Machine-learning estimates, not calculations

When the Be_Hf-Sn_Hf pair in monoclinic HfO2 is calculated with ML-predicted HSE06, the fixed-charge binding energy (q = -4) is -0.16 eV.